Q: What does ML-HSE give for Ga2LiTiF6 in P21/c?
A: The estimated E$_{g}$ is 2.70 eV.

Task: estimate the ML-HSE result for Rb$_{4}$AgH$_{2}$Cl$_{9}$ in Cm.
Answer: estimated E$_{g}$ 1.71 eV

Task: estimate the ML-DD-RSH-CAM result for Cs$_{3}$V$_{5}$O$_{14}$ in P31m.
Answer: estimated E$_{g}$ 5.16 eV

Q: What does ML-G0W0 with spin-orbit coupling give for MgAs2 in I4122?
A: The estimated E$_{g}$ is 1.66 eV.

Task: estimate the ML-HSE result for Nd$_{2}$YMgO$_{5}$Cl in P2$_{1}$/c (remark: 4f levels left out).
Answer: estimated E$_{g}$ 5.66 eV

Q: What does ML-HSE give for LaO(O$_{2}$) in Cmcm?
A: The estimated E$_{g}$ is 1.11 eV.

Q: What does ML-HSE give for GdCoO$_{3}$ in R-3c?
A: The estimated E$_{g}$ is 3.07 eV.

Task: estimate the ML-HSE result for SrHf$_{2}$O$_{5}$ in Cmmm.
Answer: estimated E$_{g}$ 5.15 eV